Estimated by a model fitted to DFT

- w-AlN, V_N-C_i pair: surrogate HSE06 pair binding energy (v_N(+1) + C_i(-1) → v_N–C_i(0)) 3.09 eV
- rock-salt MgO, Mn-on-Mg substitution as a nearest neighbour of interstitial F: surrogate HSE06 (remark: shallow levels aren't counted) thermodynamic +1/0 level above the valence band 1.92 eV
- zinc-blende InP, Fe interstitial as a nearest neighbour of Cd substituting for In: surrogate HSE06 binding energy (positive if they attract) (between neutral defects) 1.5 eV
- GaN in P63mc, interstitial Au atom carrying total charge -1, wurtzite: estimated r2SCAN long-range migration barrier 0.81 eV
- zinc-blende GaAs, B on Ga's site next to Nb on Ga's site: surrogate HSE06 (remark: shallow levels aren't counted) charge transition level (+2/+1) below the conduction band minimum 0.99 eV
- bixbyite Y2O3, Ca_Y-Ta_Y pair: estimated HSE06 (remark: shallow levels aren't counted) ε(+1/0) referenced to the valence band edge 4.66 eV
- wurtzite ZnO, complex of Sn substituting for Zn and Ti at a site normally held by Zn at nearest-neighbour separation: surrogate HSE06 binding energy when E_F lies at the valence band's top -1.61 eV
- monoclinic HfO2 in P21/c, single Se atom replacing O in the first coordination shell of one Cu atom in an interstitial position: ML-estimated HSE06 (remark: shallow levels aren't counted) transition level below conduction band (+2/+1) 3.46 eV
- InGaZnO4 in P2/m, first-neighbour pair formed by a single Cr interstitial and a single N interstitial, an ordered alloy: ML-estimated HSE06 energy gain upon Cr_i(+2) + N_i(0) → Cr_i–N_i(+2) 1.35 eV
- hexagonal La2O3 in P-3m1, Hf on La's site next to interstitial Na: estimated HSE06 complex binding energy with E_F at the conduction band's bottom 0.34 eV
- m-ZrO2, Ag on Zr's site next to interstitial Mn: ML-HSE06 binding energy (positive if they attract) (between neutral defects) 6.25 eV
- α-quartz SiO2, Be_Si-N_O complex: ML-predicted HSE06 (remark: shallow levels aren't counted) ε(+2/+1) above the valence band maximum 1.05 eV
- beta-Ga2O3 in C2/m, Ag on Ga's site next to a vacancy of Ga: ML-HSE06 binding energy with pair and constituents neutral 1.55 eV
- silicon, Ag_Si-Pt_Si complex: ML-estimated HSE06 binding energy for all-neutral constituents 1.54 eV
- TiO2, F_O–V_O pair with charge +3, rutile: ML-HSE06 activation energy for migration 1.05 eV
- zinc-blende CdTe, extra Cr atom between lattice sites and C occupying one Cd site side by side: ML-HSE06 binding energy (positive if they attract) (C_Cd(+2) + Cr_i(+1) → C_Cd–Cr_i(+3)) -0.22 eV
- cubic diamond (C), first-neighbour pair formed by the Se-on-C substitution and one H atom in an interstitial position: estimated HSE06 defect-pair binding energy for Se_C(0) + H_i(0) → Se_C–H_i(0) 1.9 eV
- α-Al2O3, Ni_Al–V_Al complex in charge state -4: ML-HSE06 rate-limiting migration barrier 2.3 eV
- LiTaO3 in R3c, +3 state of the Ni interstitial, rhombohedral: ML-predicted r2SCAN diffusion barrier 2.07 eV
- tetragonal SrTiO3, barium atom occupying a titanium site paired with a Na_Sr substitution: estimated HSE06 binding energy for E_F pinned at mid-gap 0.05 eV
- wurtzite BeO, Li_i-Ni_i pair: ML-estimated HSE06 binding energy for E_F pinned at the conduction band's bottom 0.18 eV
- AlAs in F-43m, interstitial W atoms in charge state +1, zinc-blende: surrogate HSE06 migration barrier 1.36 eV
- 4H-SiC, -1 state of Cu substituting C and migrating via a C vacancy: estimated HSE06 migration barrier 4.07 eV
- zinc-blende GaSb, chlorine replacing an antimony atom beside silver on the gallium site: estimated HSE06 stabilization energy of the pair in Ag_Ga(-2) + Cl_Sb(+2) → Ag_Ga–Cl_Sb(0) 1.56 eV
- Hf0.5Zr0.5O2 in hafnia's polar orthorhombic form, with Hf and Zr in alternate (001) planes, substitutional S on the O sublattice beside Mg in place of one Zr atom: estimated HSE06 binding energy for all-neutral constituents 3.65 eV
- 3C-GaP, complex of the F_P substitutional defect and an extra Li atom between lattice sites at nearest-neighbour separation: ML-HSE06 binding energy (positive if they attract) (F_P(+2) + Li_i(+1) → F_P–Li_i(+3)) -0.54 eV
- rutile SnO2 in P42/mnm, Zn on Sn's site next to interstitial vanadium (V, which isn't a vacancy): ML-estimated HSE06 binding energy for neutral pair from neutral constituents (energy cost of separating the pair) 5.89 eV
- fcc Au, Mg_Au bound to a nearest-neighbour Au vacancy: estimated r2SCAN migration energy 0.61 eV
- zircon, ZrSiO4, nearest-neighbor pair of an extra, interstitial manganese atom and beryllium at a zirconium site: ML-HSE06 pair binding energy at total charge +1 4.32 eV
- Si3N4, P_int in the +3 charge state, β-phase: ML-estimated HSE06 long-range migration barrier 0.62 eV
- bulk hexagonal BN, nearest-neighbor pair of N at a B site and a Ga atom occupying a B site: surrogate HSE06 (remark: shallow levels aren't counted) +1/0 level, VBM-referenced 2.01 eV
- YOF, interstitial Ti atom, q = +2, rhombohedral: ML-estimated r2SCAN migration energy 1.79 eV